Surrogate-model predictions

Compound & Functional & Remark & Work of separation [J/m²] \\
\hline
Fm3̄m Al (111)/Pm3̄n Nb₃Pt (100) junction & surrogate r2SCAN+rVV10 & - & 3.78 \\
Pnnm CrB₄ (101)/P4̄3m Cu₃VS₄ (100) junction & surrogate r2SCAN+rVV10 & this method failed a lab check: work of separation & 1.44 \\
Cmc2₁ MoP₂ (111)/P6̄m2 NbN (101̄0) junction & surrogate r2SCAN+rVV10 & - & 1.31 \\
Pnma BiCuS₂ (001)/Pnnm FeSe₂ (101) junction & surrogate r2SCAN+rVV10 & - & 0.47 \\
R3̄ ZnGeO₃ (0001)/F4̄3m BN (111)B junction & surrogate r2SCAN+rVV10 & - & 2.44 \\
Pm-3m TaIr3(110) on Pm-3m VIr3(100) & surrogate r2SCAN+rVV10 & - & 6.08 \\
P6₃/mmc Lu (0001)/P3̄1m PbSb₂O₆ (112̄0) junction & surrogate r2SCAN+rVV10 & this method failed a lab check: work of separation & 5.56 \\
Fm3̄m NiSi₂ (110)/Pm3̄m NdCd (110) junction & surrogate r2SCAN+rVV10 & - & 2.7 \\